Surrogate-model predictions for known or invented materials.

When a crystalline NiMo gate on a-ZrO2, interfacial oxygen 2 nm⁻² is calculated with ML-r²SCAN (remark: a learned potential made the glass), the unrelaxed work of adhesion is 2.97 J m-2.